Formula, Symmetry, Method, Predicted Eg (direct) [eV]
Ra3Ge2Si2Se, I4cm, ML-DFT-HSE06, 1.5
Sr3As4O12Br2, R-3, ML-GW (G0W0 from r²SCAN), 6.2
Sr6Be9Sn5O20, Cm, ML-DFT-HSE06, 3.0
BaCa2GeS4, P31, ML-DFT-r2SCAN, 1.8
CaCd2Sb2, P-3m1, ML-DFT-r2SCAN, 0.6
Ca2Ti13O22, C2, ML-r²SCAN+U, 0.9
C5H5NO3Se, P21/c, ML-DFT-HSE06, 3.5
Sn10As14O35, P1, ML-DFT-r2SCAN, 2.5
BaY2I8, C2/m, ML-r²SCAN+U+rVV10, 2.7
C16H12BrNO, P-1, ML-DFT-HSE06, 3.4
C8H4P2S6, P21/c, ML-DFT-HSE06, 3.1
LaAlZrO5, C2/c, ML-DFT-r2SCAN, 4.8
InSnAsO6, P-31c, ML-r²SCAN+rVV10, 2.1
K3GaNp2Te6, C2/m, ML-DFT-HSE06, 1.2
CsV(AsO4)2, P-3m1, ML-DFT-r2SCAN, 1.8
In2CS, C2/c, ML-DFT-HSE06, 1.1
Cs2Li2PuSe4, C2/m, ML-DFT-HSE06, 1.4
CaYIO6, P-31c, ML-DFT-HSE06, 4.8
Ba2Na4MnMoO8, Amm2, ML-r²SCAN+U, 1.5
Li2Cr2TiS6, C2/m, ML-DFT-HSE06, 1.8
Ga2NiTeO6, P21/c, ML-r²SCAN+U, 3.1
AgZnBSe3, I-42d, ML-r²SCAN+rVV10, 1.8
K2CeYTe4, I4, ML-DFT-HSE06, 2.7
Sn2GeTe3, P-3m1, ML-r²SCAN+rVV10, 0.2